Output of a DFT surrogate for real and hypothetical materials (not calculations)

Ag2CuAsO4 (P1, #1), point defect Cr_Cu, in the growth that favours it most; ML-r2SCAN with HSE06 band edges (remark: further charges may be stable); formation energy with Fermi level in mid gap 2.4 eV
Sr3Ga4O9 (P-1, #2), point defect H_i; an ML model of the study of a defect (r2SCAN, against HSE06's band edges, with one trapped carrier's self-interaction removed) (remark: further charges may be stable); defect's formation energy in mid-gap, under the growth that favours it 0.1 eV